Predictions of a model fitted to DFT for real and hypothetical materials (not first-principles results).

[ML-r2SCAN meta-GGA] Zn2NCl in Pna21: modulus of rigidity (G) = 23.1 GPa
[ML-r2SCAN meta-GGA] CdCu3Mg8Se12(-132) surface in P1: surface energy per unit area = 0.48 J/m^2
[ML-HSE06 with spin–orbit coupling] In0.25Al0.25Ga0.5As/GaAs0.4375P0.5625 on GaAs(001) (remark: this method failed a lab check): conduction band discontinuity ΔEc (positive if higher in GaAs0.4375P0.5625) = 0.21 eV
[ML-r²SCAN+rVV10] monolayer BiOBr contacted by TaC (100): unrelaxed work of separation W_sep = 0.47 J/m^2
[ML-r²SCAN on a learned potential's paths] CsBa(O2)2 in I41/amd, O migration by the vacancy mechanism, path: the easiest: diffusion barrier = 0.81 eV
[ML-r²SCAN+rVV10] Y3GaN2 in P63/mmc, (10-10) surface: WF = 2.68 eV
[ML-r2SCAN meta-GGA] Sr2NiTaO6 in I4/m, neutral O vacancy, O-rich: formation energy = 2.10 eV
[an ML model of the study of adsorption in HSE06+D4 (starting from r²SCAN+rVV10's structures)] CoNi2S4(21-31) surface in P6/mmm: O adsorption energy (HSE06+D4) = 1.52 eV
[ML-r²SCAN+rVV10] amorphous Y0.54Al0.46O1.5 (remark: a learned potential made the glass): density ρ = 4.34 g/cm3
[ML-r²SCAN+rVV10] amorphous NbOxNy (N/(N+O) = 0.11) (remark: a learned potential made the glass): Young's modulus (Y) = 81 GPa
[ML-r²SCAN+rVV10] Zn2SnO4 (010) [spinel (110)] covered by LaOBr (001) (remark: this method failed a lab check): work of separation per unit area = 0.49 J/m^2
[ML-HSE06 hybrid DFT] Ga2OF4 in P21/c: estimated bandgap energy = 5.33 eV